# Output of a DFT surrogate for possibly hypothetical materials

1. a-Ge19Ga21Se37Te23: ML-r2SCAN+D3 (remark: a learned potential made the glass) formation energy per atom -0.28 eV/atom
2. a-Si0.8La0.2O1.312N0.392: ML-r²SCAN (remark: a learned potential made the glass) formation energy per atom -2.59 eV/atom
3. a-As17Ge14Se34Te35: ML-r2SCAN+D3 (remark: a learned potential made the glass) formation energy per atom -0.01 eV/atom
4. amorphous Ga76Pt15Ta9 oxide: ML-r²SCAN (remark: a learned potential made the glass) formation energy per atom -2.26 eV/atom